Estimated by a model fitted to DFT

compound & space group & system & theory & migration energy [eV] \\
\hline
Cu & Fm-3m & substitutional Zn on the Cu sublattice diffusing with a Cu vacancy, fcc & estimated r2SCAN & 0.81 \\